Surrogate-model predictions

crystal & functional & remark & result \\
\hline
RuTe$_{2}$(100) [Pa-3]/MgO(100) [Fm-3m] & surrogate r2SCAN+rVV10 & - & separation work 0.4 J/m² \\
TiSi$_{2}$(010) [Fddd]/CdS(111)A [F-43m] & surrogate r2SCAN+rVV10 & this method failed a lab check: work of separation & separation work 1.2 J/m² \\
La(0001) [P6$_{3}$/mmc]/Pt$_{2}$Si(112) [I4/mmm] & surrogate r2SCAN+rVV10 & - & separation work 3.8 J/m² \\
OsO$_{2}$(101)/V(110) interface & surrogate r2SCAN+rVV10 & this method has passed no lab check, and failed one on pairs that react & ideal work of separation (W$_{sep}$) 5.8 J/m² \\
GeAsSe(001) [Pnna]/NaH(100) [Fm-3m] & surrogate r2SCAN+rVV10 & - & separation work 0.3 J/m² \\
P4/mmm FePd(001) on I4/mcm Cr5B3(001) & surrogate r2SCAN+rVV10 & - & separation work 6.1 J/m² \\
Ni$_{3}$S$_{2}$(01-12) [R32]/ScAl$_{3}$(110) [Pm-3m] & surrogate r2SCAN+rVV10 & - & separation work 3.5 J/m² \\
I41/amd YSi2(001) on P-3m1 NiTe2(0001) & surrogate r2SCAN+rVV10 & - & separation work 0.7 J/m² \\
Zr$_{3}$O(11-23) [R-3c]/NbB$_{2}$(0001) [P6/mmm] & surrogate r2SCAN+rVV10 & - & separation work 5.2 J/m² \\
CuInS$_{2}$(110) [I-42d]/FeSi(110) [P2$_{1}$3] & surrogate r2SCAN+rVV10 & - & separation work 1.5 J/m² \\
Sc$_{5}$Si$_{3}$(10-10) [P6$_{3}$/mcm]/MgSe(100) [Fm-3m] & surrogate r2SCAN+rVV10 & this method failed a lab check: work of separation & separation work 1.4 J/m² \\
ZnO(11-20) [P6$_{3}$mc]/Cr$_{2}$O$_{3}$(01-12) [R-3c] & surrogate r2SCAN+rVV10 & - & separation work 2.8 J/m² \\
YSb(100) [Fm-3m]/PtGe$_{2}$(010) [Pnnm] & surrogate r2SCAN+rVV10 & - & separation work 1.2 J/m² \\
NbAu$_{2}$(11-20) [P6/mmm]/Cs$_{2}$S$_{3}$(110) [Cmc2$_{1}$] & surrogate r2SCAN+rVV10 & this method failed a lab check: work of separation & separation work 1.2 J/m² \\
TbAs(100) [Fm-3m]/YCu$_{5}$(10-10) [P6/mmm] & surrogate r2SCAN+rVV10 & - & separation work 2 J/m² \\
HfMo$_{2}$(111) [Fd-3m]/Al$_{4}$C$_{3}$(0001) [R-3m] & surrogate r2SCAN+rVV10 & this method failed a lab check: work of separation & separation work 2.4 J/m² \\
Ni$_{2}$In$_{3}$(01-11) [P-3m1]/ScAuSn(100) [F-43m] & surrogate r2SCAN+rVV10 & this method failed a lab check: work of separation & separation work 2 J/m² \\
I4/mmm Ba2ZrO4(001) on F-43m ZnTe(110) & surrogate r2SCAN+rVV10 & - & separation work 0.4 J/m² \\
In$_{6}$S$_{7}$(101) [P2$_{1}$/m]/Pr$_{2}$O$_{2}$S(0001) [P-3m1] & surrogate r2SCAN+rVV10 & - & separation work 0.6 J/m² \\
Ti(0001) [P6$_{3}$/mmc]/Ta$_{2}$N(0001) [P-31m] & surrogate r2SCAN+rVV10 & - & separation work 5.7 J/m² \\
ZnTiO$_{3}$(10−14)/Ca(001) interface & surrogate r2SCAN+rVV10 & this method failed a lab check: a work of adhesion's change between two substrates & ideal work of separation (W$_{sep}$) 2.1 J/m² \\
Th(100) [Fm-3m]/SrY$_{2}$O$_{4}$(001) [Pnma] & surrogate r2SCAN+rVV10 & this method failed a lab check: work of separation & separation work 1.4 J/m² \\
NaBr(100) [Fm-3m]/GaTe(20-1) [C2/m] & surrogate r2SCAN+rVV10 & - & separation work 0.2 J/m² \\
Ti-terminated Ti$_{3}$SiC$_{2}$(0001)/Na(110) interface & surrogate r2SCAN+rVV10 & this method has passed no lab check, and failed one on pairs that react & ideal work of separation (W$_{sep}$) 1.3 J/m² \\